According to ML-r²SCAN, Ti3Fe4Ga [Im-3m, #229] has a predicted energy gap of 0.00 eV.
According to ML-r2SCAN with HSE06's shift, melt-quenched amorphous (SiO2)0.765(Ga2O3)0.235 (remark: a learned potential made the glass; this method failed a lab check) has a predicted Tauc optical gap of 4.83 eV.
According to ML-r²SCAN, Y2Rh4PtGe3 [P-4m2, #115] has a plasma energy of 3.30 eV.
At the ML-r2SCAN+rVV10 level, melt-quenched amorphous Al0.56Hf0.44O0.755N0.643 (remark: a learned potential made the glass) shows a volumetric mass density of 6.66 g/cm³.
At the ML-r²SCAN level, melt-quenched amorphous Ga5Sb65Se30 (remark: a learned potential made the glass) shows a zero-frequency dielectric constant of 38.5.
At the ML-r²SCAN level, Hf2Co3As3 [Pnma, #62] shows an elastic shear modulus of 82 GPa.
At the ML-r2SCAN with HSE06's shift level, melt-quenched amorphous (SiO2)0.663(Y2O3)0.183(HfO2)0.154 (remark: a learned potential made the glass; this method failed a lab check) shows a predicted Tauc optical gap of 6.26 eV.
According to ML-HSE, a Si substitutional on N in YN [Fm-3m, #225] (remark: further charges may be stable) has a (0/-) charge transition level above the VBM of 0.99 eV.
According to ML-GGA-PBEsol, Ti6Hg2N [P-421m, #113] has an elastic shear modulus of 62 GPa.
According to ML-r2SCAN+U, Ca18Mn4Cd4GeO28 [P4122, #91] (remark: without LO-TO splitting) has a maximum zone-center phonon frequency (no LO-TO splitting) of 570 1/cm.
At the ML-r²SCAN level, BaNb2O3(SbO4)2 [R-3c] shows a predicted energy gap of 3.13 eV.
At the ML-r2SCAN+rVV10 level, amorphous Zn56Sn31Ga13 oxide (remark: a learned potential made the glass) shows an energy of formation ΔE_f of -1.70 eV/atom.
At the ML-r²SCAN level, BeGaAsTe [I212121, #24] shows an E_form of -0.42 eV/atom.
At the ML-r2SCAN+rVV10 level, Rb3Ba2YZnTe6 [P-1, #2] shows an E_form of -1.52 eV/atom.
At the ML-HSE level, SrYbFe4O7 [P21, #4] shows a predicted energy gap of 2.07 eV.
According to ML-r2SCAN+U, MnBr2·2H2O [C2/m, #12] (remark: without LO-TO splitting) has a maximum zone-center phonon frequency (no LO-TO splitting) of 3662 1/cm.
According to ML-r2SCAN+rVV10, the (0001) facet of K4Pd3S2 [P-3m1, #164] has an electron work function of 1.79 eV.
According to ML-r²SCAN, amorphous Y48Al28La13As11 oxide (remark: a learned potential made the glass) has a per-atom formation energy of -3.38 eV/atom.
According to ML-r2SCAN with HSE06 band edges, the V3Rh/4H-SiC(0001) interface (remark: this method failed a lab check) has an electron barrier height of 1.09 eV.
At the ML-r2SCAN+rVV10 level, BiSbF8 [P21/m, #11] shows an electron effective mass of 1.02 mₑ.
According to ML-r2SCAN+rVV10, Be(0001) on top of PtCoO2(11−20) (delafossite structure) (remark: this method failed a lab check) has an interfacial cleavage energy of 3.11 J m-2.
According to ML-r2SCAN+rVV10, monolayer antimonene on MoSi2(110) has an energy per unit area to separate the interface into unrelaxed slabs of 1.38 J m-2.
At the ML-r2SCAN+rVV10 level, C12H13N3O4S [P-1, #2] shows a predicted energy gap of 2.39 eV.
At the ML-r²SCAN level, the Ir/β-Ga2O3(010) interface shows a specific interface energy γ_i of 2.85 J m-2.
According to ML-r2SCAN+rVV10 with HSE06 band edges, ZnAl2Te4(100)/TiO2(100) (P42/mnm) has a VBO (ZnAl2Te4 relative to TiO2) of 2.05 eV.
According to an ML model of the study of adsorption in HSE06+D4 (starting from r2SCAN's structures), the (40-1) facet of Hf4VP3O18 [C2/m, #12] has a HSE06-D4 adsorption energy of NH3 of -1.80 eV.
At the ML-r2SCAN+rVV10 with HSE06 band edges level, a hexagonal C(0001)/Ba2ZrS4(001) stack (remark: this method failed a lab check) shows an electron barrier height of 0.62 eV.
According to ML-HSE, a Ca substitutional on Al in ordered In0.25Al0.75P [P-43m, #215] (remark: further charges may be stable) has a (+/0) charge transition level above the VBM of 0.21 eV.
At the ML-r2SCAN+rVV10 level, melt-quenched amorphous As34Sb51Te15 (remark: a learned potential made the glass) shows a Young's modulus of 30.6 GPa.
According to ML-HSE, Li on Sr's site in SrGa2O4 [P21/c] (remark: further charges may be stable) has a (0/-) charge transition level above the VBM of 1.06 eV.
At the ML-r²SCAN level, K2Au3Zr4O8 [P6/mmm, #191] shows a bulk modulus B of 122 GPa.
At the ML-HSE06 + SOC level, the GaSb–Ga0.9375In0.0625Sb heterointerface, (001) orientation, at the in-plane lattice constant of InAs (remark: this method failed a lab check) shows a CBO (In0.0625Ga0.9375Sb relative to GaSb) of -0.06 eV.